ZrTi2 [No. 123]
functional: ML-r2SCAN
predicted energy gap: 0.00 eV

SeIn2Te2 [P21/m]
functional: ML-r2SCAN+rVV10
remark: without LO-TO splitting
top zone-centre optical mode: 220 cm^-1

Ca2InO3Cl [No. 13], (111) surface plane
functional: ML-r2SCAN+rVV10
ionization potential (IP): 5.32 eV

La8O5V3 [R-3m]
functional: ML-r2SCAN
shear elastic modulus: 39.2 GPa

Ba12NiRu3O28 [No. 1], migration of the O vacancy, path: the easiest
functional: ML-r2SCAN on a learned potential's paths
migration energy ΔEm: 0.96 eV

BaTiN2 [No. 2]
functional: ML-r2SCAN, averaged at 300 K, over all directions
mean hole effective mass mh*: 1.82 mₑ

CsGdW2O8 [No. 15]
functional: ML-r2SCAN+U
heat of formation: -2.71 eV atom⁻¹

MgZnCuNiF12 [No. 1]
functional: ML-r2SCAN+U
remark: without LO-TO splitting
top zone-centre optical mode: 681 cm^-1

Li6Mg5PbS18 [No. 160], migration of the S vacancy, path: the easiest
functional: ML-r2SCAN on a learned potential's paths
migration energy ΔEm: 0.93 eV

K3VO3S [P21/m], Ca on K's site, in the growth that favours it most
functional: ML-r2SCAN with HSE06 band edges
remark: further charges may be stable
formation energy with the Fermi level at midgap: -0.12 eV

BiGa2Si4SbTe12 [P1]
functional: ML-HSE06
predicted energy gap: 1.44 eV

Fe (100)/ML MoS2
functional: ML-r2SCAN+rVV10 with HSE06 band edges
remark: this method failed a lab check
ΦBn: 0.55 eV

TiMn3Rh4 [No. 176]
functional: ML-r2SCAN
heat of formation: -0.55 eV atom⁻¹

CaSnO3 (001) with an In (101) overlayer
functional: ML-r2SCAN+rVV10
remark: this method failed a lab check
work of separation W_sep: 1.00 J/m^2

crystalline Ba3W on amorphous HfO2
functional: ML-r2SCAN
remark: a learned potential made the glass
unrelaxed work of adhesion: 2.66 J/m^2

Au3NbTe4 [P-43m], W on Nb's site, in the growth that favours it most
functional: ML-r2SCAN+rVV10 with HSE06 band edges
remark: further charges may be stable
formation energy with the Fermi level at midgap: 1.56 eV

VCrB4 [No. 119]
functional: ML-r2SCAN
remark: without LO-TO splitting
top zone-centre optical mode: 954 cm^-1

YTaO4 (−111) with a Mg (0001) overlayer
functional: ML-r2SCAN+rVV10
remark: this method failed a lab check
work of separation W_sep: 0.72 J/m^2

Ag2CoPO4 [No. 1]
functional: ML-r2SCAN
εs: 11.1

C15 MgCu2 (110) on tetragonal MgSiAs2 (001)
functional: ML-r2SCAN+rVV10 with HSE06 band edges
remark: this method failed a lab check
ΦBn: 0.85 eV

Hf3CuAl [No. 63]
functional: ML-r2SCAN
heat of formation: -0.25 eV atom⁻¹

Ba2SrSnSe4 [No. 10], (102) surface plane, from the bulk band edges
functional: ML-r2SCAN+rVV10
ionization potential (IP): 3.99 eV

amorphous Sb0.92N0.08 (2.202 g/cm3)
functional: ML-r2SCAN+rVV10
remark: a learned potential made the glass
formation energy relative to the pure elements: 0.24 eV atom⁻¹

RbCuPS4 [No. 140]
functional: ML-HSE06
predicted energy gap: 1.70 eV

Li5ErO4 [No. 13]
functional: ML-r2SCAN
compression modulus: 97 GPa

Ga8Ti7OsO28 [No. 98], temp. 300 K
functional: ML-r2SCAN
κL (isotopically pure): 4.4 W/mK

orthorhombic Ta5B6 (010) on cubic BAs (111)A, coincidence cell 4
functional: ML-r2SCAN+rVV10
remark: this method failed a lab check
work of separation W_sep: 3.60 J/m^2

amorphous Ga0.56As0.44
functional: ML-r2SCAN+D3
remark: a learned potential made the glass
energy of formation (E_form): -0.41 eV atom⁻¹

ordered TiMnCoGe0.5Si0.5 [No. 115]
functional: ML-r2SCAN
heat of formation: -0.44 eV atom⁻¹

Y2Mn2O3S2 [No. 160], (0001) surface plane
functional: ML-r2SCAN
E_surf: 0.83 J/m^2

Fe0.62B0.3Y0.08 glass
functional: ML-r2SCAN
remark: a learned potential made the glass; the modulus is about 15% above a fully relaxed glass's
elastic modulus: 162 GPa

amorphous silicon lanthanum oxynitride (Si0.94La0.06O1.558N0.275)
functional: ML-r2SCAN
remark: a learned potential made the glass
predicted E_gap (incl. tail states): 3.68 eV